Crystal	Symmetry	Case	Theory	Remark	Result
Ce2YPaO8	I-4m2, tetragonal	Nb atom occupying a Ce lattice site	an ML model of the study of a defect (r²SCAN, against HSE06's band edges, with one trapped carrier's self-interaction removed)	further charges may be stable	defect formation energy (DFE) with EF at the center of the band gap, under defect-favoring growth conditions 0.10 eV
CuNiSbS3	P212121, orthorhombic	Mg atom occupying a Cu lattice site, defect formation energy minimized over growth conditions	ML-r²SCAN with HSE06 band edges	further charges may be stable	energy of defect formation with the Fermi level at the gap centre 0.67 eV
NiO2 (nickel(IV) oxide)	P-3m1, trigonal	I atom occupying an O lattice site	an ML model of the study of a defect (r²SCAN+rVV10, against HSE06's band edges)	further charges may be stable	defect formation energy (DFE) with EF at the center of the band gap, under defect-favoring growth conditions 3.96 eV
HfSiO4 (hafnium orthosilicate)	P-1, triclinic	native Si interstitial, defect formation energy minimized over growth conditions	ML-r²SCAN with HSE06 band edges	further charges may be stable	energy of defect formation with the Fermi level at the gap centre 3.57 eV